Estimates, from a fitted model

# ML-estimated phonon thermal conductivity [W/(m K)]; ML-estimated thermal conductivity k [W/mK]
Na0.8FeP0.02As0.98 is 3.50 4.04
intermetallic InPt is 2.71 43.6
CrSbTe3 is 1.23 1.07
ReTeSe [F-43m, No. 216] is 10.4 6.6
AgGeRu2 is 4.76 24.7
MnNi1.75Ge0.95Pt0.05 is 4.06 17.2
zirconium iron antimonide Zr5Fe0.3Sb2.7 is 3.88 4.23
BiMnSeO [P4/nmm, No. 129] is 1.50 1.72
thallium iron antimonide TlFe4Sb12 is 1.55 1.74
lanthanum indium sulfide La8In2S15 is 1.59 1.20
magnesium osmium phosphide Mg0.9Os2.1P [Pmmm, No. 47] is 6.2 17.7
CdCu2Te4Pd is 2.60 5.6
Al2CdSe2Te2 is 2.78 1.54
TmB4Mo is 21.3 13.9
Ce8Sb11Rh18 [P-6m2, No. 187] is 3.22 2.89
Ba3Li4As4 is 2.08 1.97